These calculated values have been blurred a little, so none is exact

We ran approximate HSE06 on the Ge-O pair (Ge_Si–Oᵢ) in 4H-silicon carbide and found that its binding energy (positive if they attract) (Ge_Si(0) + O_i(+1) → Ge_Si–O_i(+1)) is 0.11 eV.
When Al on Hf's site next to interstitial Cu in monoclinic HfO2 (P21/c) is calculated with approximate HSE06, the binding energy (positive if they attract) (Al_Hf(0) + Cu_i(+2) → Al_Hf–Cu_i(+2)) is 1.61 eV.
When the C-Mg pair (CO–MgGa) in β-gallium(III) oxide (C2/m, monoclinic) is calculated with approximate HSE06, the binding energy (positive if they attract) (C_O(-1) + Mg_Ga(-1) → C_O–Mg_Ga(-2)) is -1.49 eV.
When the As-Cl pair (As_Si–Clᵢ) in c-silicon is calculated with approximate HSE06, the binding energy (positive if they attract) (between neutral defects) is 1.1 eV.
When La on Sr's site next to Sc on Ti's site in tetragonal SrTiO3 (I4/mcm) is calculated with approximate HSE06 (remark: sensitive to the host's soft mode; the perfect host can distort, which the reference lacks), the binding energy (positive if they attract) (Fermi level at mid-gap) is 0.03 eV.
When O on N's site next to a vacancy of Ga in wurtzite GaN (P63mc) is calculated with approximate HSE06, the binding energy (positive if they attract) (O_N(+1) + v_Ga(0) → O_N–v_Ga(+1)) is 0.93 eV.
When the Cu-vacancy pair (CuZn–VZn) in zincite (zinc(II) oxide) is calculated with approximate HSE06, the binding energy (positive if they attract) (Cu_Zn(0) + v_Zn(-2) → Cu_Zn–v_Zn(-2)) is 0.56 eV.
When the Mg-S pair (MgSi–SO) in quartz (silicon dioxide) (P3₂21, trigonal) is calculated with approximate HSE06 (remark: the host may rearrange around Mg_Si(0)), the binding energy (positive if they attract) (between neutral defects) is 3.73 eV.
We ran approximate HSE06 on B on Al's site next to Be on Al's site in wurtzite AlN (P63mc) and found that its binding energy (positive if they attract) (between neutral defects) is 0.49 eV.
When the Sn-Ti pair (SnIn–TiIn) in bixbyite indium(III) oxide (Ia3̄, cubic) is calculated with approximate HSE06, the binding energy (positive if they attract) (Sn_In(+1) + Ti_In(+1) → Sn_In–Ti_In(+2)) is -0.27 eV.
When the O-vacancy pair (OAs–VGa) in zinc-blende gallium(III) arsenide (F4̄3m, cubic) is calculated with approximate HSE06 (remark: v_Ga can rearrange into a lower defect), the binding energy (positive if they attract) (Fermi level at mid-gap) is 1.71 eV.
We ran approximate HSE06 on Cl on O's site next to La on Zr's site in monoclinic ZrO2 (P21/c) and found that its binding energy (positive if they attract) (between neutral defects) is 5.25 eV.
We ran approximate HSE06 on Hf on La's site next to interstitial H in hexagonal La2O3 (P-3m1) (remark: a level of Hf_La–H_i(-2) may be missing) and found that its binding energy (positive if they attract) (Hf_La(-1) + H_i(-1) → Hf_La–H_i(-2)) is -0.24 eV.
We ran approximate HSE06 on a vacancy of O next to a vacancy of O in rhombohedral LaAlO3 (R-3c) and found that its binding energy (positive if they attract) (between neutral defects) is -0.03 eV.
When F on O's site next to interstitial H in HfZrO4 (Pc) (an ordered alloy) is calculated with approximate HSE06, the binding energy (positive if they attract) (F_O(+1) + H_i(-1) → F_O–H_i(0)) is 0.75 eV.
We ran approximate HSE06 on the Si-H pair (Si_Al–Hᵢ) in θ-aluminum oxide and found that its binding energy (positive if they attract) (Si_Al(+1) + H_i(+1) → Si_Al–H_i(+2)) is -0.57 eV.
We ran approximate HSE06 on the Si-vacancy pair (SiSc–VSc) in bixbyite scandia and found that its binding energy (positive if they attract) (between neutral defects) is 4.77 eV.